ML-r²SCAN predicts that Au1 Ga3 Pr1 [No. 107] has a R(650 nm) of 61.2 %.
ML-r²SCAN gives Mg2Pd2Zn [Immm] a R(650 nm) of 64.8 %.
ML-r²SCAN predicts that Ba1 F1 Rh1 Sb1 [No. 129] has a R(650 nm) of 36.8 %.
ML-r²SCAN predicts that Ti2Mo9Tc [P-3m1] has a R(650 nm) of 62.6 %.
ML-r²SCAN predicts that Ca4 Ir1 Sc1 [No. 15] has a R(650 nm) of 60.6 %.
ML-r²SCAN predicts that DyU2MnB12Ru2 [Pbam] has a R(650 nm) of 49.9 %.
ML-r²SCAN predicts that C1 Ga1 Mn1 Mo1 [No. 186] has a R(650 nm) of 52.5 %.
ML-r²SCAN predicts that Al1 Ca2 Y1 [No. 121] has a R(650 nm) of 60.4 %.
ML-r²SCAN gives Au2 La1 Sn2 [No. 11] a R(650 nm) of 56.0 %.
ML-r²SCAN gives Co1 Ge3 Nb2 [No. 147] a R(650 nm) of 51.6 %.
ML-r²SCAN gives Ba6 Mg23 N1 [No. 225] a R(650 nm) of 69.9 %.
ML-r²SCAN predicts that La3 Mg4 Rh4 [No. 71] has a R(650 nm) of 58.8 %.